* Be2ZnSe3 (R3m): ML-HSE06 estimated smallest valence-to-conduction band separation at the same k-point 3.90 eV
* sodium metavanadate (C2/c): ML-r2SCAN estimated smallest valence-to-conduction band separation at the same k-point 3.62 eV
* Ge6H3N5 (P21/c): ML-HSE06 estimated smallest valence-to-conduction band separation at the same k-point 3.07 eV
* ZnGeTeO6 (P42nm): ML-r2SCAN estimated smallest valence-to-conduction band separation at the same k-point 1.46 eV
* MgH10As4O16 (P-1): ML-r²SCAN+U+rVV10 estimated smallest valence-to-conduction band separation at the same k-point 4.71 eV
* HgLiCsP2O7 (Pmc21): ML-HSE06 estimated smallest valence-to-conduction band separation at the same k-point 4.27 eV
* Nb13KO33 (C2/m): ML-r2SCAN estimated smallest valence-to-conduction band separation at the same k-point 2.54 eV
* Ca2TiO4 (Fd-3m): ML-r2SCAN estimated smallest valence-to-conduction band separation at the same k-point 4.59 eV
* N10Li6C2O2 (P31): ML-HSE06 estimated smallest valence-to-conduction band separation at the same k-point 5.22 eV
* Ag2Cu2ThSiO12As2 (I41/acd): ML-HSE06 estimated smallest valence-to-conduction band separation at the same k-point 3.14 eV
* UMnSr2O6 (Fm-3m): ML-r²SCAN+U estimated smallest valence-to-conduction band separation at the same k-point 1.14 eV
* Mg4SiN4 (Cmcm): ML-r2SCAN estimated smallest valence-to-conduction band separation at the same k-point 2.49 eV